Estimates, from a fitted model

# ML-estimated highest phonon frequency [cm⁻¹]; ML-estimated Debye temperature θ_D [K]; ML-estimated melting point [kelvins]; ML-estimated elastic modulus [GPa]; ML-estimated formation enthalpy [eV per atom]
P-6m2 AgLiN2 = 1323 291 760 61 0.16
TiFeBi0.5Dy0.5PbO6 = 735 351 1400 135 -2.29
SrH2CClO3 = 3212 341 850 47.4 -1.81
Ti2CaO5 = 855 602 1900 183 -3.37
CaMgF4 = 503 483 1300 90 -4.07
P212121 AgErTe2 = 158 180 1300 56 -0.99
CoMnEu2O6 = 623 400 1700 175 -2.61
Dy0.9La0.1H3O3 = 3449 405 970 87 -2.11
GeTe2F = 351 157 640 26.4 -0.77
Ga2CrF5·H2O = 1773 300 730 47.4 -2.16
Pt2Rb5I13 = 180 108 720 15.7 -0.92
Zn3MgBa2P4 = 337 328 1600 90 -0.87
Al1.1Fe0.9O3 = 758 713 1800 271 -2.63
Sr3O4 = 561 379 1800 111 -2.72
Li3HPdS3 = 1343 281 950 35.5 -0.94
Sr2Fe0.1Ni0.9TeO6 = 756 394 1800 134 -2.27
LaPSe4 = 440 198 1200 41.0 -1.09
Ni0.21Ru0.79 = 255 492 2100 392 0.04
Zn(CO)2 = 1935 373 990 65 -0.88
ReCs2H9 = 1973 161 580 15.7 -0.24
PdBaAs2Se7 = 301 171 890 31.7 -0.53
Na2CoV2O7 = 931 391 1100 65 -2.21
Ge0.0618Sn0.9682Te = 58.6 195 970 57 -0.30
TmGa3B4O12 = 1364 595 1500 201 -2.71
AgYK2Cl6 = 296 191 840 24.5 -2.13
Na3I15Pb10S4 = 204 121 790 24.3 -0.74
AgRbN2 = 1530 186 670 30.7 0.16
platinum carbide = 999 319 1500 215 0.29
Ca2NiAs2O8 = 909 426 1600 100 -2.21
I5PSr = 291 112 640 17.3 -0.84
ZnCsH3 = 1564 189 550 23.1 -0.25
Dy0.99Tb0.01FeH1.9 = 1089 374 1300 138 -0.44